At the ML-r2SCAN level, Cs4La4Hf3SnP4O26 (No. 2) (for T = 300 K) shows a volumetric specific heat at constant volume of 1.92 MJ/(m³ K). At the ML-r2SCAN level, RhAsP (No. 15) (for T = 300 K) shows a volumetric specific heat at constant volume of 2.22 MJ/(m³ K). At the ML-r2SCAN+U level, CoSb2Se4 (No. 84) (for T = 300 K) shows a volumetric specific heat at constant volume of 1.51 MJ/(m³ K). According to ML-r2SCAN, MgZnS2 (Pmma) (at 300 K) has a volumetric specific heat at constant volume of 1.73 MJ/(m³ K). According to ML-r2SCAN+rVV10, CH4LiN3 (No. 14) (for T = 300 K) has a volumetric specific heat at constant volume of 2.28 MJ/(m³ K). At the ML-r2SCAN level, NaLuO2 (sodium lutetium oxide) (No. 15) (for T = 300 K) shows a volumetric specific heat at constant volume of 2.71 MJ/(m³ K). At the ML-r2SCAN+rVV10 level, BaAsCl4 (No. 12) (for T = 300 K) shows a volumetric specific heat at constant volume of 1.34 MJ/(m³ K). At the ML-r2SCAN+U+rVV10 level, CsTi2Cl7 (cesium titanium chloride) (No. 13) (for T = 300 K) shows a volumetric specific heat at constant volume of 1.48 MJ/(m³ K). At the ML-r2SCAN level, In7SiIrO8 (No. 2) (for T = 300 K) shows a volumetric specific heat at constant volume of 2.21 MJ/(m³ K). According to ML-r2SCAN, CoRuAsO6 (No. 163) (for T = 300 K) has a volumetric specific heat at constant volume of 2.89 MJ/(m³ K). According to ML-r2SCAN, SnTiO3 (tin titanium oxide) (No. 11) (for T = 300 K) has a volumetric specific heat at constant volume of 2.24 MJ/(m³ K). According to ML-r2SCAN, Zn2Te2O5Br2 (No. 81) (for T = 300 K) has a volumetric specific heat at constant volume of 1.75 MJ/(m³ K). According to ML-r2SCAN, MgAlGa3O7 (magnesium aluminum gallium oxide) (No. 11) (for T = 300 K) has a volumetric specific heat at constant volume of 2.83 MJ/(m³ K). According to ML-r2SCAN+rVV10, GeS2 (No. 43) (for T = 300 K) has a volumetric specific heat at constant volume of 1.44 MJ/(m³ K). According to ML-r2SCAN+rVV10, GaSiPTe (No. 156) (for T = 300 K) has a volumetric specific heat at constant volume of 1.49 MJ/(m³ K). According to ML-r2SCAN, Ca2Mg2TeS3 (No. 19) (for T = 300 K) has a volumetric specific heat at constant volume of 1.56 MJ/(m³ K). At the ML-r2SCAN+rVV10 level, Sr5Se4S (I4/mmm) (at 300 K) shows a volumetric specific heat at constant volume of 1.35 MJ/(m³ K). According to ML-r2SCAN, CsCrSnTe3 (cesium chromium tin telluride) (No. 7) (for T = 300 K) has a volumetric specific heat at constant volume of 1.16 MJ/(m³ K). According to ML-r2SCAN+U+rVV10, RbTi2Br3F3 (C2/c) (at 300 K) has a volumetric specific heat at constant volume of 1.57 MJ/(m³ K). According to ML-r2SCAN, AgZn3(SiO3)4 (No. 4) (for T = 300 K) has a volumetric specific heat at constant volume of 2.33 MJ/(m³ K). According to ML-r2SCAN, CeZr3Si3N9 (P212121) (at 300 K) has a volumetric specific heat at constant volume of 2.30 MJ/(m³ K). According to ML-r2SCAN, CaCdS2 (calcium cadmium sulfide) (No. 115) (for T = 300 K) has a volumetric specific heat at constant volume of 1.36 MJ/(m³ K). At the ML-r2SCAN level, YAgHfSe4 (Imma) (at 300 K) shows a volumetric specific heat at constant volume of 1.50 MJ/(m³ K). At the ML-r2SCAN level, AgBiY4S8 (R3m) (at 300 K) shows a volumetric specific heat at constant volume of 1.48 MJ/(m³ K).